We used a machine-learned model to estimate what the named method would give for every value below; these are not calculations or measurements. Some random noise has been added.

Estimated HSE06 predicts the neutral-interstitial binding energy for the defect in silicon made by adding Co at an interstitial site to a dopant-vacancy complex of composition Sn3V to be 1.9 eV.
The estimated r²SCAN+rVV10 number for the work of separation after relaxation of a film of CuAu (101) on 4H-structured SiC (112̄0) with N at a dose of 1.0e15 cm^-2 at the interface (remark: this method failed its lab check) is 1.8 J/m2.
The value we adopt for the estimated r2SCAN dopant segregation energy (best interface site relative to the semiconductor interior, negative if the interface is preferred) of one Ga atom in place of a host Si atom placed at the a-Ho₂Si₂O₇-on-Si (001) interface (remark: an idealized interface; a learned potential made the glass) is -0.3 eV.
Note that the estimated HSE06 E_b (neutral defects, positive = bound) for a substitutional vanadium dopant adjacent to Au in an interstitial position in diamond-cubic Ge (Fd-3m) is 2.3 eV.
The estimated r2SCAN work of separation (relaxed separated slabs minus the joined interface, per unit area, with the impurity on its preferred side) for Fe (110) on Al-ended LiAlO₂ (101) with H impurities at 8.4e14 cm⁻² where the two meet (remark: not checked against measurements) is about 1.03 J/m2.
For B on Al's site next to interstitial Al in wurtzite AlN (P63mc), we find the estimated HSE06 association energy for neutral pair from neutral constituents (> 0 is attractive) to be about 2.3 eV.
With estimated HSE06, the binding energy (positive if they attract) (between neutral defects) for the Ru_Zn-Bi_S complex in zinc-blende ZnS (F-43m) is 3.14 eV.
The interstitial binding energy (relative to the existing neutral cluster and a distant neutral interstitial, positive if bound) that estimated HSE06 assigns to the Bi3V cluster in α-germanium with an interstitial Ru atom attached is about 1.40 eV.
We report the estimated r2SCAN interfacial segregation energy for a single Cl interstitial at the interface that SiGe (001) forms with VPd₃ (remark: an idealized interface) as -2.2 eV.
For the Hf-Te pair (Hf$_\text{i}$–Te$_\text{O}$) in ferroelectric orthorhombic HfO$_2$, estimated HSE06 gives the binding energy (positive if they attract) (between neutral defects) as about 0.77 eV.
For the (Te_O–Sr_Ti) defect complex in anatase TiO₂, the association energy (neutral defects, > 0 is attractive) expected from estimated HSE06 is about 2.3 eV.
Our estimated r2SCAN estimate of the segregation energy (energy change on moving the dopant from inside the semiconductor to its most stable interface site) for Sb at a site normally held by Si at the Hf (hcp)/Si (110) interface (remark: an idealized interface) is -0.85 eV.
For the interfacial segregation energy (energy at the preferred interface site, taking the semiconductor interior as zero) of P at a site normally held by Si at the interface of ScIr₂ on SiGe (110) (remark: an idealized interface), estimated r2SCAN yields -1.05 eV.
With estimated r2SCAN, the segregation energy (dopant energy at the best interface site minus that inside the semiconductor) for an extra Fe atom between lattice sites at the interface of Si (001) with an overlayer of Hf (hcp) (remark: an idealized interface) is -2.65 eV.
